## amorphous SiZrOxNy (Si:Zr = 85:15, O:N = 44:56)
ML-r2SCAN+rVV10 results
remark: a learned potential made the glass
tensile modulus: 162 GPa

## amorphous Hf55Ti45 oxynitride with 30% N
ML-r2SCAN+rVV10 results
remark: a learned potential made the glass
tensile modulus: 157 GPa

## TeO2(OH)2 (Cmce, orthorhombic)
ML-r2SCAN+rVV10 results
remark: without LO-TO splitting
ω_max(Γ): 3326 1/cm

## zinc selenide–GaP0.1875As0.8125 heterointerface grown on GaAs(001)
ML-HSE06 with spin–orbit coupling results
remark: this method failed a lab check
conduction band lineup (second layer measured from the first layer): -0.01 eV

## diruthenium phosphide contact on H-terminated diamond (001)
ML-DFT-r2SCAN results
γ_int: 1.67 J m⁻²

## InLaSb2 (P63/mmc), neutral In vacancy, In-rich
ML-DFT-r2SCAN results
defect formation enthalpy ΔH_f: 1.19 eV

## amorphous GeAlOxNy (Ge:Al = 76:24, O:N = 80:20)
ML-DFT-r2SCAN results
remark: a learned potential made the glass
predicted E_gap (incl. tail states): 2.90 eV

## amorphous B38H19N17Ta26 (mass density 1.733 g cm⁻³)
ML-r2SCAN+rVV10 results
remark: a learned potential made the glass
ΔE_form: -0.42 eV/atom

## Sr2Mg4HfCu (Amm2)
ML-DFT-r2SCAN results
predicted band gap: 0.00 eV

## monolayer bismuth telluride/iridium oxide (110)
ML-r2SCAN+rVV10 results
work per unit area to rigidly separate the interface: 1.39 J m⁻²

## Rb10Pa2Se5O5 (C2/m, monoclinic)
ML-r2SCAN+rVV10 results
conduction-band effective mass: 4.5 m_0

## Sr2TiGa3CoAg (Imm2, orthorhombic)
ML-DFT-r2SCAN results
bulk modulus B_0: 57 GPa

## LiBa2GaS4 (P21/m)
ML-r2SCAN+rVV10 results
remark: without LO-TO splitting
ω_max(Γ): 427 1/cm

## tetragonal barium peroxide (001) covered by tetragonal Cu2ZnGeTe4 (100)
ML-r2SCAN+rVV10 with HSE06 band edges results
valence band lineup (film measured from the substrate): 1.09 eV

## CaCdSnAs2P2 (Cc)
ML-r2SCANh results
remark: without LO-TO splitting
ω_max(Γ): 373 1/cm

## TiNi2Ga on Ga2AsP(110)
ML-DFT-r2SCAN results
γ_int: 0.81 J m⁻²

## cubic beryllium selenide (100) covered by trigonal magnesium bromide (0001)
ML-r2SCAN+rVV10 with HSE06 band edges results
valence band lineup (film measured from the substrate): -2.60 eV

## LaGdC4 (Cmmm, orthorhombic)
ML-DFT-r2SCAN results
shear modulus: 41.0 GPa

## CaCl2·2H2O (Pbcn, orthorhombic)
ML-r2SCAN+rVV10 results
conduction-band effective mass: 0.45 m_0

## BiIn2GaTe6 (P21/m), (120) surface, from the bulk band edges
ML-r2SCAN+rVV10 results
E_vac − E_VBM: 5.23 eV

## Er7Fe2Mo7I24 (I-42m)
ML-r2SCAN+rVV10 results
conduction-band effective mass: 5.7 m_0

## Na6ScTi3Ga2N9 (Ibam, orthorhombic), Si substituting for Ti, defect formation energy minimized over growth conditions
ML-r2SCAN with HSE06 band edges results
remark: further charges may be stable
defect formation energy E^f for a mid-gap Fermi level: 0.01 eV

## amorphous Nb0.71Zr0.18Ge0.11O2.355
ML-DFT-r2SCAN results
remark: a learned potential made the glass
dielectric constant κ (static): 20.4

## K2MgHfSe4 (0 0 1) surface (P2/m, monoclinic)
ML-r2SCAN+rVV10 results
γ_surf: 0.51 J m⁻²

## Lu2O2(TeO3) (Cmc21)
ML-DFT-HSE06 results
predicted band gap: 4.64 eV

## lanthanum monosulfide contact on silicon (111)
ML-DFT-r2SCAN results
γ_int: 0.82 J m⁻²

## Ti3Cu4 contact on 3C-SiC (110)
ML-DFT-r2SCAN results
γ_int: 1.11 J m⁻²

## Zr2RhZn (P4/mmm), (111) surface
ML-DFT-r2SCAN results
vacuum work function: 3.90 eV

## AuMn (1 0 0) surface (Pm-3m, cubic)
ML-RPBE results
RPBE E_ad(CO): -0.60 eV

## monolayer WSSe (S side down)/titanium ditelluride
ML-r2SCAN+rVV10 results
work per unit area to rigidly separate the interface: 0.27 J m⁻²

## Sr2BiScO6 (P2_1/c, monoclinic), Zr substituting for Sc, defect formation energy minimized over growth conditions
ML-r2SCAN with HSE06 band edges results
remark: further charges may be stable
defect formation energy E^f for a mid-gap Fermi level: -0.35 eV

## GdZr (Immm)
ML-DFT-r2SCAN results
bulk modulus B_0: 54 GPa